A fitted model's guesses (not simulated directly):

- orthorhombic Y4Zn3Si [No. 25]: ML-DFT (r2SCAN) K0 68 GPa
- orthorhombic Bi2O2AtCl [No. 51]: ML-r2SCAN+rVV10 K0 41.9 GPa